Estimated by a model fitted to DFT

ML-estimated HSE06 run on silicon, O_Si-Te_Si pair finished: binding energy of the complex formed via O_Si(0) + Te_Si(0) → O_Si–Te_Si(0) = 2.56 eV
surrogate HSE06 run on monoclinic HfO2 (P21/c), B on Hf's site next to In on Hf's site finished: charge-conserving binding energy for B_Hf(+1) + In_Hf(0) → B_Hf–In_Hf(+1) = 1.32 eV
ML-predicted HSE06 run on quartz-type GeO2, Ag_Ge-Mn_i complex (remark: shallow levels aren't counted) finished: thermodynamic charge transition level (-1/-2) from the valence band = 3.52 eV
ML-HSE06 run on wurtzite GaN, extra, interstitial O atom beside Sn replacing a Ga atom (remark: shallow levels aren't counted) finished: transition level below conduction band (+1/-1) = 1.14 eV
surrogate HSE06 run on 4H-SiC, one Ge atom in place of a host Si atom in the first coordination shell of the Te_Si substitutional defect (remark: shallow levels aren't counted) finished: E(+1/0) − E_VBM = 2.33 eV
estimated HSE06 run on α-Al2O3, interstitial Mn next to La substituting for Al finished: E_B (neutral) = 0.3 eV
ML-predicted HSE06 run on β-Ga2O3, Cu_Ga substitution paired with an extra, interstitial O atom (remark: shallow levels aren't counted) finished: 0/-1 ionization level above the VBM = 2.21 eV
ML-predicted HSE06 run on crystalline InGaZnO4, with Ga and Zn ordered in rows, Nb-on-Zn substitution and the O_In substitutional defect on neighbouring sites finished: stabilization energy of the pair in Nb_Zn(+2) + O_In(0) → Nb_Zn–O_In(+2) = 1.45 eV
ML-predicted HSE06 run on monoclinic ZrO2, Sr_Zr-V_Zr pair finished: complex binding energy, Sr_Zr(0) + v_Zr(0) → Sr_Zr–v_Zr(0) = 1.67 eV
ML-HSE06 run on zinc-blende ZnSe, W_Zn substitutional defect next to C occupying one Se site finished: fixed-charge binding energy for C_Se(-1) + W_Zn(+2) → C_Se–W_Zn(+1) = 1.58 eV
estimated HSE06 run on wurtzite AlN, nearest-neighbor pair of a vacancy on the aluminum site and a Cl_N substitution (remark: shallow levels aren't counted) finished: transition level above valence band (+1/0) = 1.59 eV
surrogate HSE06 run on zinc-blende SiGe, H interstitial beside Re on the Ge site, an ordered alloy finished: binding energy associated with Re_Ge(+1) + H_i(+1) → Re_Ge–H_i(+2) = 0.98 eV
estimated HSE06 run on In0.5Ga0.5As, with In and Ga in alternate (001) planes (the real alloy is mostly random), nearest-neighbour configuration of Li occupying one Ga site and one Fe atom in place of a host In atom finished: fixed-charge binding energy (q = -1) = 0.25 eV
ML-r2SCAN run on SiO2, diffusing Cr interstitials in charge state +3, α-quartz finished: energy barrier for diffusion (excluding formation) = 0.54 eV
ML-predicted HSE06 run on wurtzite ZnO, complex of Be substituting for Zn and a vacant Zn site finished: binding energy of the complex formed via Be_Zn(0) + v_Zn(-2) → Be_Zn–v_Zn(-2) = 0.18 eV
ML-estimated HSE06 run on Si3N4, P_N–V_N complex in charge state +3, β-phase finished: migration barrier = 3.83 eV